Machine-learning estimates, not calculations

* tetragonal NiF2(100) grown on tetragonal CdZnTe2(001) [zincblende (100)]: ML-estimated r²SCAN+rVV10 work of separation 0.33 J/m^2
* Pt(111) bonded to scheelite-type HfGeO4(001): ML-estimated r²SCAN+rVV10 (remark: this method failed a lab check: a work of adhesion's change between two substrates) work of separation 1.06 J/m^2
* P4/mmm TaRu(101) on P63/mmc Zr(10-10): ML-estimated r²SCAN+rVV10 work of separation 4.13 J/m^2
* kesterite Cu2ZnSnS4(100) grown on cubic Ar(110): ML-estimated r²SCAN+rVV10 work of separation 0.16 J/m^2
* trirutile Bi2MgO6(110) grown on cubic CaO(100): ML-estimated r²SCAN+rVV10 work of separation 1.58 J/m^2
* Pm-3m ZrRu(110) on P6222 NbGe2(10-10): ML-estimated r²SCAN+rVV10 work of separation 3.32 J/m^2
* cubic ZrN(100) grown on cubic LaPb3(100): ML-estimated r²SCAN+rVV10 work of separation 1.29 J/m^2
* orthorhombic Zr3AlN(010) grown on trigonal Ti2O(0001): ML-estimated r²SCAN+rVV10 work of separation 3.8 J/m^2